Machine-learning estimates, not calculations

## film of bcc Nb(110) on cubic LuMg(100)
surrogate r2SCAN+rVV10 results
work of separation W_sep: 2.9 J m⁻²

## film of fcc Cu(100) on β-BaCu₄S₃(010)
surrogate r2SCAN+rVV10 results
remark: this method failed a lab check: work of separation
work of separation W_sep: 1.32 J m⁻²

## film of cubic HfN(100) on anti-ThCr2Si2-type La₂BiO₂(103)
surrogate r2SCAN+rVV10 results
work of separation W_sep: 1.46 J m⁻²

## P21/c Pt5Se4(001) on Fm-3m Au(110)
surrogate r2SCAN+rVV10 results
work of separation W_sep: 1.44 J m⁻²